formula & symmetry & functional & vl [km/s] \\
\hline
NiCuGa & P4/nmm & ML-DFT (r2SCAN) & 4.92 \\
GaPtV4C2 & P-6m2 & ML-DFT (r2SCAN) & 6.69 \\
NbHfS4 & I4122 & ML-r2SCAN+rVV10 & 4.40 \\
Pd4HfPt5 & P4/mmm & ML-DFT (r2SCAN) & 4.30 \\
Mg2WTi3 & Cmmm & ML-DFT (r2SCAN) & 5.12 \\
Pt4Zn3ScHfSr2 & P4/mmm & ML-DFT (r2SCAN) & 3.56 \\
ScZrP2 & R-3m & ML-r2SCAN+rVV10 & 7.15 \\
InCuPdHf & F-43m & ML-DFT (r2SCAN) & 4.24 \\